Approximate values from a learned model for known or invented materials (not simulated directly)

[ML-r2SCAN] MnNiZn2 in Pmmn, #59: predicted band gap = 0.00 eV
[ML-r²SCAN+rVV10] CoSbPd3Pb in P63/mmc, (21-30) surface: work function = 4.45 eV
[ML-r²SCAN+rVV10] GeSe (001) [Pnma]/Pb2ZrTiO6 (110) [I4mm] [perovskite (100)] junction (remark: this method failed a lab check): work of separation = 0.56 J/m²
[ML-r²SCAN+rVV10 with HSE06 band edges] SrO (100) [Fm-3m] on top of ZnSnSb2 (110) [I-42d]: valence offset (film less substrate) = -2.22 eV
[ML-r²SCAN with HSE06's shift] 40ZrO2-34SiO2-26BaO glass (mol%) (remark: a learned potential made the glass; this method failed a lab check): predicted Tauc gap = 5.54 eV
[ML-r2SCAN] NbCrGaC in Fm-3m, #225: bulk modulus = 167 GPa
[ML-r2SCAN] (100)-oriented Y12Co6Ga surface in Im-3, #204: surface energy = 1.18 J/m²
[ML-r²SCAN+rVV10] amorphous Si37H47C16 at 1.749 g/cm³ (remark: a learned potential made the glass): Young's modulus = 48.1 GPa
[an ML model of a dielectric-dependent hybrid with spin–orbit coupling] NaSbO3/BiInO3 on YLuO3(001) (remark: this method failed a lab check): electron barrier from the first layer into the second = 2.08 eV
[ML-r²SCAN, quasi-harmonic to first order] Hf2Zr2ScN5 in P4/mmm, #123: mean linear thermal expansion at 300 K by r2SCAN = 6.9 10⁻⁶/K
[ML-r²SCAN+rVV10] ScRu2Sb in Fm-3m: predicted band gap = 0.00 eV
[ML-r²SCAN+U] CaLuNiAgF8 in P42/n, #86: predicted band gap = 3.67 eV